# Learned estimates of DFT results for possibly hypothetical materials

We ran ML-r²SCAN+rVV10 on amorphous hafnium aluminum zirconium lanthanum oxynitride (Hf₀.₃₁Al₀.₂₈Zr₀.₂₂La₀.₁₉O₁.₅₆₁N₀.₁₃₆) (remark: a learned potential made the glass) and found that its formation energy E_f is -3.42 eV per atom.
When a-Si₀.₅Mg₀.₂₇B₀.₂₃O₁.₆₁ is calculated with ML-r²SCAN+rVV10 (remark: a learned potential made the glass), the formation energy E_f is -2.87 eV per atom.
We ran ML-r²SCAN+rVV10 on a-Ge₀.₇₉Hf₀.₂₁Ox (remark: a learned potential made the glass) and found that its formation energy E_f is -2.11 eV per atom.
We ran ML-r²SCAN+rVV10 on a-Ge₀.₇₆N₀.₂₄ (density 2.397 g/cm³) (remark: a learned potential made the glass) and found that its formation energy E_f is 0.15 eV per atom.
When amorphous In55Zn30Ga15 oxide is calculated with ML-r²SCAN+rVV10 (remark: a learned potential made the glass), the formation energy E_f is -1.75 eV per atom.
We ran ML-r²SCAN+rVV10 on a-Cr₀.₅₅B₀.₃₇H₀.₀₈ (density 2.944 g/cm³) (remark: a learned potential made the glass) and found that its formation energy E_f is 0.27 eV per atom.
We ran ML-r²SCAN+rVV10 on amorphous tantalum bismuth oxynitride (Ta₀.₅₉Bi₀.₄₁O₁.₂₄₉N₀.₅₆₁) (remark: a learned potential made the glass) and found that its formation energy E_f is -2.02 eV per atom.
When amorphous aluminum barium zirconium tantalum oxynitride (Al₀.₅₉Ba₀.₂₅Zr₀.₁₃Ta₀.₀₃O₀.₇₉₇N₀.₄₄₈) is calculated with ML-r²SCAN+rVV10 (remark: a learned potential made the glass), the formation energy E_f is -2.54 eV per atom.
When a-Nb₀.₆₄Si₀.₃₆O₂.₃₂ is calculated with ML-r²SCAN+rVV10 (remark: a learned potential made the glass), the formation energy E_f is -2.87 eV per atom.
We ran ML-r²SCAN+rVV10 on amorphous La62Sn30W8 oxide (remark: a learned potential made the glass) and found that its formation energy E_f is -3.01 eV per atom.
When a-Zr₀.₅₇Si₀.₁₉La₀.₁₄Ti₀.₁O₁.₉₃ is calculated with ML-r²SCAN+rVV10 (remark: a learned potential made the glass), the formation energy E_f is -3.52 eV per atom.
We ran ML-r²SCAN on amorphous Co₀.₇₁Ni₀.₁₅Fe₀.₁₄ alloy (remark: a learned potential made the glass) and found that its formation energy E_f is 0.08 eV per atom.
When a-Si₀.₃₉Se₀.₃₉As₀.₂₂ is calculated with ML-r²SCAN+rVV10 (remark: a learned potential made the glass), the formation energy E_f is -0.17 eV per atom.
We ran ML-r²SCAN+rVV10 on a-Si₀.₆₉P₀.₁₅Ge₀.₀₉Y₀.₀₇O₂.₀₄ (remark: a learned potential made the glass) and found that its formation energy E_f is -2.80 eV per atom.
We ran ML-r²SCAN+rVV10 on a-Hf₀.₈Sr₀.₁₅Mg₀.₀₅O₁.₈ (remark: a learned potential made the glass) and found that its formation energy E_f is -3.68 eV per atom.
We ran ML-r²SCAN on amorphous Mo₀.₅₈Hf₀.₂₄Nb₀.₁₄Al₀.₀₄ alloy (remark: a learned potential made the glass) and found that its formation energy E_f is 0.15 eV per atom.
When amorphous Hf82Mg13Ge5 oxide is calculated with ML-r²SCAN+rVV10 (remark: a learned potential made the glass), the formation energy E_f is -3.56 eV per atom.
When a-Te₀.₅₈Se₀.₃₄As₀.₀₈ is calculated with ML-r²SCAN+rVV10 (remark: a learned potential made the glass), the formation energy E_f is 0.09 eV per atom.
When amorphous Al46La38Y10Mg6 oxynitride with 23% N is calculated with ML-r²SCAN+rVV10 (remark: a learned potential made the glass), the formation energy E_f is -2.97 eV per atom.
We ran ML-r²SCAN on a-Zr₀.₄₉Ta₀.₂₈N₀.₁₇Ti₀.₀₆ (remark: a learned potential made the glass) and found that its formation energy E_f is -0.41 eV per atom.
When amorphous phosphorus lanthanum magnesium hafnium oxynitride (P₀.₅La₀.₃Mg₀.₁₁Hf₀.₀₉O₁.₈₄₄N₀.₀₉₇) is calculated with ML-r²SCAN+rVV10 (remark: a learned potential made the glass), the formation energy E_f is -3.04 eV per atom.
When amorphous Ti₀.₄₉Hf₀.₂₇Ni₀.₂₄ alloy is calculated with ML-r²SCAN (remark: a learned potential made the glass), the formation energy E_f is -0.12 eV per atom.
When amorphous Ni₀.₇₇Hf₀.₁₃B₀.₁ alloy is calculated with ML-r²SCAN (remark: a learned potential made the glass), the formation energy E_f is -0.20 eV per atom.
We ran ML-r²SCAN+rVV10 on a-Ge₀.₄₃S₀.₃₈Ga₀.₁₁Te₀.₀₈ (remark: a learned potential made the glass) and found that its formation energy E_f is -0.20 eV per atom.
We ran ML-r²SCAN+rVV10 on a-Al₀.₅W₀.₅O₂.₂₅ (remark: a learned potential made the glass) and found that its formation energy E_f is -2.60 eV per atom.
When a-Ge₀.₅₂Se₀.₃Si₀.₁₈ is calculated with ML-r²SCAN+rVV10 (remark: a learned potential made the glass), the formation energy E_f is -0.01 eV per atom.
We ran ML-r²SCAN+rVV10 on a-Zr₀.₃₈Hf₀.₃Ti₀.₂₃Ta₀.₀₉O₂.₀₄ (remark: a learned potential made the glass) and found that its formation energy E_f is -3.54 eV per atom.
We ran ML-r²SCAN+rVV10 on amorphous Bi52Ga24Fe24 oxide (remark: a learned potential made the glass) and found that its formation energy E_f is -1.61 eV per atom.
We ran ML-r²SCAN+rVV10 on amorphous zirconium calcium oxynitride (Zr₀.₈₂Ca₀.₁₈O₁.₄₆₃N₀.₂₃₈) (remark: a learned potential made the glass) and found that its formation energy E_f is -3.32 eV per atom.
When a-Ta₀.₆Bi₀.₃₁Al₀.₀₉O₂.₁ is calculated with ML-r²SCAN+rVV10 (remark: a learned potential made the glass), the formation energy E_f is -2.64 eV per atom.
When a-Al₀.₄₄B₀.₄₁Si₀.₁₅O₁.₅₇ is calculated with ML-r²SCAN+rVV10 (remark: a learned potential made the glass), the formation energy E_f is -2.87 eV per atom.
When amorphous Fe₀.₇₉Ti₀.₁Nb₀.₀₆Co₀.₀₅ alloy is calculated with ML-r²SCAN (remark: a learned potential made the glass), the formation energy E_f is 0.08 eV per atom.